Ca18Ag4Bi6N3O5 (Fmm2) was studied in ML-r²SCAN+rVV10, where its longitudinal speed of sound equals 4.44 km/s.

Tb2PtCu (Pmc21) was studied in ML-DFT (r2SCAN) (remark: 4f moments left out), where its transport spin polarization Pt equals -1 %.

Within ML-hybrid DFT (HSE06), indium replacing cadmium in ordered Mg0.25Cd0.75Se (P-43m) (remark: further charges may be stable) is found to have a donor ionization energy (+/0) of 0.01 eV.

Within ML-DFT (r2SCAN), a (111) slab of Y3PO7 (Cmcm) (from the bulk band edges) is found to have an electron affinity of 1.68 eV.

Sr3Pd2O6 (C2/c) was studied in ML-r²SCAN and HSE06, where its real part of the refractive index equals 2.17.

LiMg2PdNi2 (I4_1/amd) was studied in ML-DFT (r2SCAN), where its maximum local magnetic moment equals 0.42 μB.

Within ML-HSE06 + SOC, the In0.1875Al0.8125N/In0.25Ga0.75N heterojunction, coherently strained to (0001)-oriented GaN is found to have a predicted band gap Eg of In0.25Ga0.75N of 2.26 eV.

SrSiTeO6 (P312) was studied in ML-hybrid DFT (HSE06), where its double refraction equals 0.128.

Within ML-r²SCAN+rVV10 shifted to the HSE06 gap, SrPbS2 (P4/mmm) is found to have a refractive index along the c axis at 589 nm of 3.35.

BiZnCoO5 (P21/c) was studied in ML-r²SCAN+U, where its stiffness matrix element C66 equals 42.5 GPa.

Within ML-DFT (r2SCAN), Sr4DyAl5Fe6O22 (P-1) (remark: 4f levels left out) is found to have a first-order pressure coefficient of the electronic gap of -6 meV/GPa.

Within ML-DFT (r2SCAN), CaMnCoAs2 (Cm) is found to have an energy gain of the FM state over the most stable alternative spin configuration of -128 meV per magnetic atom.